Estimates for ideal, clean interfaces

TaS₂(0001) on a ScPt₃(110) substrate
functional: estimated r2SCAN+rVV10
work of separation: 2.07 J m⁻²

C2/m Pt3Si(11-1) on Fm-3m Ni(111)
functional: estimated r2SCAN+rVV10
work of separation: 3.88 J m⁻²

Sr₃SnO(100) on a NaI(100) substrate
functional: estimated r2SCAN+rVV10
remark: this method failed a lab check: work of separation
work of separation: 0.44 J m⁻²

V₃Sb(111) on a Pt₂Si₃(0001) substrate
functional: estimated r2SCAN+rVV10
work of separation: 4.11 J m⁻²

NaCl(110) on a MgGeN₂(010) substrate
functional: estimated r2SCAN+rVV10
work of separation: 0.67 J m⁻²

Cs(111) on a KInTe₂(100) substrate
functional: estimated r2SCAN+rVV10
remark: this method failed a lab check: work of separation
work of separation: 0.9 J m⁻²

YIr₂(111) on a CuBSe₂(103) substrate
functional: estimated r2SCAN+rVV10
remark: this method failed a lab check: work of separation
work of separation: 2.6 J m⁻²

NiB(111) on a tetragonal YSi₂(103) substrate
functional: estimated r2SCAN+rVV10
work of separation: 2.01 J m⁻²

NiB(010) on a Li₂CeP₂(0001) substrate
functional: estimated r2SCAN+rVV10
remark: this method failed a lab check: work of separation
work of separation: 1.14 J m⁻²

BaMoO₃(110) on a NbAs(001) substrate
functional: estimated r2SCAN+rVV10
work of separation: 2.71 J m⁻²

P6/mmm LaCu2(10-10) on R3m CsGeI3(11-20)
functional: estimated r2SCAN+rVV10
remark: this method failed a lab check: work of separation
work of separation: 1.58 J m⁻²

Ag(110) on a Co₂MnSn(110) substrate
functional: estimated r2SCAN+rVV10
work of separation: 2.4 J m⁻²

Th(110) on a WB₂(101̄2) substrate
functional: estimated r2SCAN+rVV10
work of separation: 3.44 J m⁻²

Ta₅Si₃(101) on a BiTaO₄(010) substrate
functional: estimated r2SCAN+rVV10
remark: this method failed a lab check: work of separation
work of separation: 2.65 J m⁻²

Pm-3m LaPb3(110) on C2/m SrBi2O4(100)
functional: estimated r2SCAN+rVV10
remark: this method failed a lab check: work of separation
work of separation: 0.74 J m⁻²

SrNbO₃(010) on a ZnSe(100) substrate
functional: estimated r2SCAN+rVV10
remark: this method failed a lab check: work of separation
work of separation: 1.41 J m⁻²

YB₆(111) on a MoC(101̄0) substrate
functional: estimated r2SCAN+rVV10
work of separation: 3.76 J m⁻²

Tl(0001) coating on Ta₂Si(101)
functional: estimated r2SCAN+rVV10
remark: this method has passed no lab check, and failed one on pairs that react
work of separation: 1.68 J m⁻²

LiZn(111) on a Th(111) substrate
functional: estimated r2SCAN+rVV10
work of separation: 1.53 J m⁻²

Zr(0001) on a RbF(100) substrate
functional: estimated r2SCAN+rVV10
remark: this method failed a lab check: work of separation
work of separation: 0.69 J m⁻²

CsF(100) on a Rb₂Te(111) substrate
functional: estimated r2SCAN+rVV10
work of separation: 0.18 J m⁻²

YAg(110) on a Sr(0001) substrate
functional: estimated r2SCAN+rVV10
work of separation: 1.27 J m⁻²

P63/mmc TiSe(10-10) on P6/mmm AlB2(10-11)
functional: estimated r2SCAN+rVV10
work of separation: 1.24 J m⁻²

Ir(111) coating on CoSi(001)
functional: estimated r2SCAN+rVV10
remark: this method has passed no lab check, and failed one on pairs that react
work of separation: 4.14 J m⁻²